Estimated by a model fitted to DFT

ML-HSE06 run on diamond (C), Be_i-Li_i complex finished: complex binding energy for total charge +2 = -0.52 eV
surrogate HSE06 run on bixbyite In2O3, Ca_In-Ti_In pair finished: Fermi-level-dependent binding energy at mid-gap = 0.57 eV
estimated HSE06 run on m-ZrO2, nearest-neighbour pair of the S_O substitutional defect and one Mg atom in place of a host Zr atom finished: binding energy associated with Mg_Zr(-2) + S_O(+2) → Mg_Zr–S_O(0) = 1.92 eV
ML-estimated HSE06 run on Hf0.5Zr0.5O2 in hafnia's polar orthorhombic form, with Hf and Zr in alternate (001) planes, Ga on Hf's site next to P on Zr's site finished: energy released by the reaction Ga_Hf(-1) + P_Zr(-3) → Ga_Hf–P_Zr(-4) = 0.03 eV
estimated HSE06 run on CuAu-I ordered InGaAs2 (P-4m2), nearest-neighbor pair of Ca replacing an In atom and C in place of one As atom, an ordered alloy finished: charge-neutral pair binding energy = 0.05 eV
estimated HSE06 run on InGaZnO4 (P2/m), extra O atom between lattice sites immediately neighbouring K on the Ga sublattice, an ordered alloy finished: pair binding energy (K_Ga(0) + O_i(+1) → K_Ga–O_i(+1)) = 1.08 eV
ML-HSE06 run on HfO2 (Pca21), first-neighbour pair formed by F occupying one O site and one C atom in an interstitial position finished: binding energy of the pair in charge state -5 = 1.44 eV
surrogate HSE06 run on 4H-SiC, Be_Si-Te_C complex finished: binding energy at E_F = the valence band's top = 2.25 eV
ML-estimated HSE06 run on zinc-blende GaSb (F-43m), V_Sb-Na_i pair finished: stabilization energy of the pair in v_Sb(-1) + Na_i(+1) + e⁻ → v_Sb–Na_i(-1) = 0.93 eV
estimated HSE06 run on low quartz (SiO2), Sc on the Si site paired with interstitial F finished: complex binding energy, Sc_Si(-1) + F_i(0) → Sc_Si–F_i(-1) = 0.96 eV
ML-predicted HSE06 run on quartz-type GeO2, Be at a Ge site next to a Hf_Ge substitution finished: energy gain upon Be_Ge(+1) + Hf_Ge(0) → Be_Ge–Hf_Ge(+1) = 1.05 eV
ML-estimated HSE06 run on diamond cubic Si (Fd-3m), Na_i-Ni_i complex finished: binding energy (positive if they attract) (Na_i(+1) + Ni_i(0) → Na_i–Ni_i(+1)) = 0.06 eV
ML-predicted HSE06 run on wurtzite GaN, nearest-neighbor pair of a Ga_i interstitial and Be in place of one Ga atom finished: binding energy (positive if they attract) (Be_Ga(-1) + Ga_i(+3) → Be_Ga–Ga_i(+2)) = 4.18 eV
ML-HSE06 run on ZB InP, S on P's site next to interstitial P finished: fixed-charge binding energy (q = +2) = -0.49 eV
ML-HSE06 run on cubic CdTe, N_Te-Sr_Cd pair finished: binding energy (positive if they attract) (between neutral defects) = 0.51 eV
ML-estimated HSE06 run on MgO (Fm-3m), C_O-Y_Mg pair finished: binding energy of the pair in charge state +1 = 0.19 eV
ML-predicted HSE06 run on beta-Ga2O3 (C2/m), single F interstitial with the K_Ga substitutional defect as its nearest neighbour finished: binding energy (positive if they attract) (K_Ga(0) + F_i(-1) → K_Ga–F_i(-1)) = 1.63 eV
estimated HSE06 run on zinc-blende AlAs, complex of Br in place of one As atom and Ga substituting for Al finished: defect-pair binding energy for Br_As(0) + Ga_Al(0) → Br_As–Ga_Al(0) = 0.33 eV
surrogate HSE06 run on α-Al2O3, O vacancy beside P substituting for Al finished: binding energy (Fermi level at mid-gap) = 1.31 eV
ML-estimated HSE06 run on SiGe, ordered as zinc blende (the real alloy is random), gallium in place of one silicon atom next to an iron interstitial finished: complex binding energy, Ga_Si(-1) + Fe_i(0) → Ga_Si–Fe_i(-1) = 0.05 eV
ML-predicted HSE06 run on 2H-AlN, nearest-neighbor pair of a Na atom occupying an Al site and a Ge_Al substitution finished: binding energy evaluated at the conduction band's bottom = -0.5 eV
estimated HSE06 run on 2H-MoS2 (P63/mmc), Cl on S's site next to interstitial F finished: binding energy (positive if they attract) (Cl_S(0) + F_i(-1) → Cl_S–F_i(-1)) = 0.26 eV
ML-estimated HSE06 run on alpha-CaF2, complex of a B_Ca substitution and an extra, interstitial H atom finished: binding energy (positive if they attract) (B_Ca(-1) + H_i(-1) → B_Ca–H_i(-2)) = 1.5 eV
ML-estimated HSE06 run on zinc-blende ZnSe, complex of F replacing a Se atom and La on the Zn site finished: energy gain upon F_Se(-1) + La_Zn(+1) → F_Se–La_Zn(0) = 1.38 eV